{"formula": "amorphous Ta42Nb33Hf13Zr12 oxide", "xc": "ML-r2SCAN", "remark": "a learned potential made the glass", "static dielectric constant": 19.9}